Predictions of a model fitted to DFT for possibly hypothetical materials (not calculations).

- WGe2 on β-Ga2O3(001): ML-r²SCAN interfacial energy 1.8 J/m2
- Nb2HgO6 [Pbcn], Nb–Hg antisite pair, charge: 0: ML-r²SCAN+U energy cost of swapping two nearby atoms 2.2 eV
- MoZn2TbO6 [C2/m]: ML-r²SCAN formation energy per atom -2.3 eV/atom
- Bi3GdCs5 [P6_3/mcm]: an ML model of the bands' velocities (r²SCAN, with PBEsol's spin-orbit correction) plasma energy ħω_p (r2SCAN) 1.0 eV
- ordered Hf0.0625Zr0.4375Ti0.5C(031) surface [P-1]: ML-r²SCAN vacuum work function 4.2 eV
- ZnTe, v(Te)^{×} center, Te-rich conditions: ML-r²SCAN formation energy E_f 3.6 eV
- Os3In3AlNpCa4O24 [Cmc2_1]: ML-r²SCAN and HSE06 clamped-ion dielectric permittivity ε(∞) 4.9
- AcCsS2(0001) surface [R-3m]: ML-r²SCAN+rVV10 ionization potential (IP) 2.4 eV